Surrogate-model predictions

{"formula": "P6/mmm ThNi₂ (0001) on a Fd-3m LaMg₂ (110) substrate", "xc": "ML-estimated r2SCAN+rVV10", "work of separation [J/m²]": 3.26}
{"formula": "Fm-3m Cu (111) on a P6₃/mmc Hf (10-10) substrate", "xc": "ML-estimated r2SCAN+rVV10", "work of separation [J/m²]": 3.71}
{"formula": "P3₁12 V₆C₅ (0001) on a Fm-3m Co (100) substrate", "xc": "ML-estimated r2SCAN+rVV10", "work of separation [J/m²]": 5.44}
{"formula": "P21/c Pd7Se2(001) on I4/mcm Zr2Si(101)", "xc": "ML-estimated r2SCAN+rVV10", "work of separation [J/m²]": 3.93}